Neural-network predictions for possibly hypothetical materials (not first-principles results):

## rhombohedral In₂Hg₃O₆ [R3m]
ML-DFT-r2SCAN results
remark: without LO-TO splitting
top zone-centre optical mode: 663 cm^-1

## non-crystalline As₂₃Sb₁₇Se₆₀
ML-r2SCAN with HSE06's shift results
remark: a learned potential made the glass; this method failed a lab check
predicted optical gap E_opt from Tauc extrapolation: 1.5 eV

## cubic BiAc₃S₃ [P2₁3], Ac–S antisite pair, charge: 0
ML-r2SCAN+rVV10 results
formation energy of a close antisite pair: 7.1 eV

## rhombohedral SrCd₂V₂S₈ [R3̄]
ML-DFT-HSE06 results
remark: without LO-TO splitting
top zone-centre optical mode: 504 cm^-1

## Co2AlGa2 [P-3m1]
ML-DFT-r2SCAN results
incompressibility: 145 GPa

## SrCa2ZnN [P4/mmm], (113) surface
ML-DFT-r2SCAN results
surface energy γ: 0.7 J/m2

## face-centered cubic Pt, dilute-limit Ti incorporation
ML-DFT-r2SCAN results
enthalpy of dissolution of the solute from its elemental form: -4.1 eV

## non-crystalline 90TeO₂·10SiO₂
ML-DFT-r2SCAN results
remark: a learned potential made the glass
dielectric constant κ (static): 21

## hexagonal InAs [P6₃mc], Fe substitutional on In
ML-r2SCAN+rVV10 with HSE06 band edges results
remark: further charges may be stable
ε(0/−) − Ev: 0.4 eV

## fcc Ag, dilute-limit Cu incorporation
ML-DFT-r2SCAN results
enthalpy of dissolution of the solute from its elemental form: 0.4 eV

## tetragonal Rh₉FeMn₂ [P4/mmm]
ML-DFT-r2SCAN results
plasma energy ħω_p: 4.4 eV

## Ca₂N bilayer
ML-r2SCAN+rVV10 results
remark: this method failed a lab check
work of separation: 0.50 J/m2